Machine-learning estimates, not calculations

crystal; system; theory; binding energy of the pair in charge state +2 [eV]
polar orthorhombic HfO2; nearest-neighbour pair of Ta occupying one Hf site and the W_Hf substitutional defect; ML-HSE06; 0.05